# Machine-learning estimates for known or invented materials

Calculations on Sc$_2$C (01$\bar{1}$1) deposited on Fe (110), coincidence cell 2 with ML-r²SCAN+rVV10 (remark: this method failed a lab check) yield an ideal work of separation of 3.16 J m-2.

With ML-r²SCAN+rVV10, we obtain for tetragonal BaTiO$_3$ (110) deposited on rhombohedral Ga$_2$O$_3$ (0001) (remark: this method failed a lab check) an ideal work of separation of 1.43 J m-2.

Calculations on Ti$_3$AlN (110) deposited on MgS (100), coincidence cell 2 with ML-r²SCAN+rVV10 (remark: this method failed a lab check) yield an ideal work of separation of 1.68 J m-2.

With ML-r²SCAN+rVV10, we obtain for HfS$_3$ (001) deposited on Sb$_2$Te$_3$ (0001) (remark: this method failed a lab check) an ideal work of separation of 0.27 J m-2.

With ML-r²SCAN+rVV10, we obtain for Sr$_2$ZnN$_2$ (110) deposited on SnO$_2$ (110), coincidence cell 3 (remark: this method failed a lab check) an ideal work of separation of 1.41 J m-2.

With ML-r²SCAN+rVV10, we obtain for Fd-3m C(110) on P63/mmc Sc2O2S(0001) (remark: this method failed a lab check) an ideal work of separation of 1.29 J m-2.

With ML-r²SCAN+rVV10, we obtain for Ti$_3$AlC (100) deposited on CuInS$_2$ (110) (remark: this method failed a lab check) an ideal work of separation of 2.11 J m-2.

With ML-r²SCAN+rVV10, we obtain for Bi$_2$O$_2$Se (101) deposited on Na$_2$Te (110) (remark: this method failed a lab check) an ideal work of separation of 0.50 J m-2.

Calculations on P42/m PdS(110) on P42/mnm IrO2(110) with ML-r²SCAN+rVV10 (remark: this method failed a lab check) yield an ideal work of separation of 1.38 J m-2.

Calculations on Ti$_3$InN (111) deposited on ZnO (10$\bar{1}$0) with ML-r²SCAN+rVV10 (remark: this method failed a lab check) yield an ideal work of separation of 2.96 J m-2.

Calculations on MoN (10$\bar{1}$0) deposited on CrPt (001) (P4/mmm) with ML-r²SCAN+rVV10 (remark: this method failed a lab check) yield an ideal work of separation of 4.25 J m-2.

With ML-r²SCAN+rVV10, we obtain for MoP$_2$ (111) deposited on Sb$_2$Te (0001) (remark: this method failed a lab check) an ideal work of separation of 0.86 J m-2.

Calculations on ScPt$_3$ (100) deposited on Ag$_2$SiS$_3$ (001), coincidence cell 2 with ML-r²SCAN+rVV10 (remark: this method failed a lab check) yield an ideal work of separation of 1.67 J m-2.

With ML-r²SCAN+rVV10, we obtain for ZrAl$_3$ (101) deposited on FeGa$_3$ (001), coincidence cell 2 (remark: this method failed a lab check) an ideal work of separation of 2.90 J m-2.

Calculations on TaAs$_2$ (10$\bar{1}$) deposited on Ag$_2$SiS$_3$ (001) with ML-r²SCAN+rVV10 (remark: this method failed a lab check) yield an ideal work of separation of 0.52 J m-2.

Calculations on Yb$_3$Si$_5$ (10$\bar{1}$0) deposited on InNbO$_4$ (11$\bar{1}$) with ML-r²SCAN+rVV10 (remark: this method failed a lab check) yield an ideal work of separation of 1.84 J m-2.

Calculations on RbHoSe$_2$ (10$\bar{1}$1) deposited on In$_2$Se$_3$ (10$\bar{1}$0) with ML-r²SCAN+rVV10 (remark: this method failed a lab check) yield an ideal work of separation of 0.57 J m-2.

Calculations on SrN$_2$O$_6$ (100) deposited on Ca$_2$GeO$_4$ (100) with ML-r²SCAN+rVV10 (remark: this method failed a lab check) yield an ideal work of separation of 0.61 J m-2.

Calculations on Ba$_2$SnO$_4$ (001) deposited on ScAlN$_2$ (110) [wurtzite (10-10)] with ML-r²SCAN+rVV10 (remark: this method failed a lab check) yield an ideal work of separation of 1.31 J m-2.

Calculations on Rb$_2$PtS$_2$ (001) deposited on Na$_2$S (111), coincidence cell 3 with ML-r²SCAN+rVV10 (remark: this method failed a lab check) yield an ideal work of separation of 0.50 J m-2.

With ML-r²SCAN+rVV10, we obtain for YOF (0001) deposited on Ca$_4$As$_2$O (101) (remark: this method failed a lab check) an ideal work of separation of 0.54 J m-2.

Calculations on ZnFe$_2$O$_4$ (100) deposited on HfSe$_3$ (001) with ML-r²SCAN+rVV10 (remark: this method failed a lab check) yield an ideal work of separation of 0.44 J m-2.

With ML-r²SCAN+rVV10, we obtain for Fd-3m ZrW2(111) on Pm-3m KZnF3(100) (remark: this method failed a lab check) an ideal work of separation of 2.62 J m-2.

Calculations on Imm2 Cu2SnTe3(010) on P63/mmc C(0001) with ML-r²SCAN+rVV10 (remark: this method failed a lab check) yield an ideal work of separation of 0.25 J m-2.

Calculations on Fm-3m Au(111) on R-3 ZnPdF6(01-12) with ML-r²SCAN+rVV10 (remark: this method failed a lab check) yield an ideal work of separation of 0.66 J m-2.

Calculations on P212121 ZnO2H2(001) on R-3m Bi2Te2Se(0001) with ML-r²SCAN+rVV10 (remark: this method failed a lab check) yield an ideal work of separation of 0.33 J m-2.

With ML-r²SCAN+rVV10, we obtain for Fm-3m KCl(100) on Imm2 SrSi6N8(100) (remark: this method failed a lab check) an ideal work of separation of 0.67 J m-2.

With ML-r²SCAN+rVV10, we obtain for Fm-3m YSe(100) on Fm-3m CeO2(111) (remark: this method failed a lab check) an ideal work of separation of 2.05 J m-2.

With ML-r²SCAN+rVV10, we obtain for BaF$_2$ (111) deposited on Ba$_2$ZrO$_4$ (001) (remark: this method failed a lab check) an ideal work of separation of 0.54 J m-2.

Calculations on P4/mmm CoPt(100) on Pm-3m BaZrO3(100), fit 2 with ML-r²SCAN+rVV10 (remark: this method failed a lab check) yield an ideal work of separation of 1.82 J m-2.

With ML-r²SCAN+rVV10, we obtain for cubic TaN (100) deposited on Bi$_2$O$_2$Te (103) (remark: this method failed a lab check) an ideal work of separation of 1.69 J m-2.

Calculations on PbSe (100) deposited on hexagonal BN (0001) with ML-r²SCAN+rVV10 (remark: this method failed a lab check) yield an ideal work of separation of 0.34 J m-2.